Learned estimates of DFT results (not simulated directly)

Calculations on SrZn2B4H5IrW (R-3) (at 300 kelvin) with ML-r2SCAN meta-GGA yield an upper cut-off frequency enclosing 90% of the integrated spectral thermal conductivity κ(ω) of 132 1/cm. With ML-r²SCAN+rVV10, we obtain for Li6Tl2Zn3Ge4Te15 (I-4) (at 300 kelvin) an upper cut-off frequency enclosing 90% of the integrated spectral thermal conductivity κ(ω) of 91 1/cm. With ML-r²SCAN+rVV10, we obtain for Rb6Pr2CrHg2S10 (Cmcm) (at 300 K) an upper cut-off frequency enclosing 90% of the integrated spectral thermal conductivity κ(ω) of 92 1/cm. Calculations on GeSi4Se6 (F-43m) (at 300 K) with ML-r2SCAN meta-GGA yield an upper cut-off frequency enclosing 90% of the integrated spectral thermal conductivity κ(ω) of 102 1/cm. With ML-r2SCAN meta-GGA, we obtain for ScAl2COAs (R-3m) (at 300 kelvin) an upper cut-off frequency enclosing 90% of the integrated spectral thermal conductivity κ(ω) of 249 1/cm. With ML-r2SCAN meta-GGA, we obtain for CsSi3BP4 (P21/m) (at 300 kelvin) an upper cut-off frequency enclosing 90% of the integrated spectral thermal conductivity κ(ω) of 304 1/cm. Calculations on Ca2Ru3O8 (calcium ruthenium oxide) (R-3m) (at 300 kelvin) with ML-r2SCAN meta-GGA yield an upper cut-off frequency enclosing 90% of the integrated spectral thermal conductivity κ(ω) of 186 1/cm. With ML-r2SCAN meta-GGA, we obtain for Al2InBO6 (P1) (at 300 K) an upper cut-off frequency enclosing 90% of the integrated spectral thermal conductivity κ(ω) of 203 1/cm. With ML-r2SCAN meta-GGA, we obtain for Cd4Ni3Si3O12S (P-43n) (at 300 kelvin) an upper cut-off frequency enclosing 90% of the integrated spectral thermal conductivity κ(ω) of 99 1/cm. Calculations on ZnNbF7 (zinc niobium fluoride) (P21/m) (at 300 kelvin) with ML-r2SCAN meta-GGA yield an upper cut-off frequency enclosing 90% of the integrated spectral thermal conductivity κ(ω) of 374 1/cm. With ML-r2SCAN meta-GGA, we obtain for CuBiS (copper bismuth sulfide) (Pnma) (at 300 kelvin) an upper cut-off frequency enclosing 90% of the integrated spectral thermal conductivity κ(ω) of 68.8 1/cm. With ML-r²SCAN+rVV10, we obtain for Mg2CdZnSe4 (magnesium cadmium zinc selenide) (I-42m) (at 300 kelvin) an upper cut-off frequency enclosing 90% of the integrated spectral thermal conductivity κ(ω) of 89 1/cm. Calculations on K3SbSeS3 (R3c) (at 300 kelvin) with ML-r²SCAN+rVV10 yield an upper cut-off frequency enclosing 90% of the integrated spectral thermal conductivity κ(ω) of 136 1/cm. With ML-r2SCAN meta-GGA, we obtain for K15Co3Te3PbO7 (P-1) (at 300 kelvin) an upper cut-off frequency enclosing 90% of the integrated spectral thermal conductivity κ(ω) of 95 1/cm. With ML-r2SCAN meta-GGA, we obtain for CaAl4Si4N10 (P3m1) (at 300 K) an upper cut-off frequency enclosing 90% of the integrated spectral thermal conductivity κ(ω) of 347 1/cm. Calculations on BiGeSe3 (P-31m) (at 300 kelvin) with ML-r²SCAN+rVV10 yield an upper cut-off frequency enclosing 90% of the integrated spectral thermal conductivity κ(ω) of 69.9 1/cm.